Machine-learning estimates, not calculations

surrogate HSE06 hybrid DFT run on m-HfO2, complex of a F substitutional on O and an interstitial Cr atom finished: pair binding energy (neutral pair from neutral constituents, positive = bound) = 1.18 eV